Estimated by a model fitted to DFT

When the tetragonal TiAl(110)/FeSi-type PdGa(110) interface is calculated with ML-predicted r2SCAN+rVV10, the work of separation is 3.02 J m⁻².

We ran ML-predicted r2SCAN+rVV10 on the cubic HfRu(100)/hexagonal Tc(10-10) interface and found that its work of separation is 4.85 J m⁻².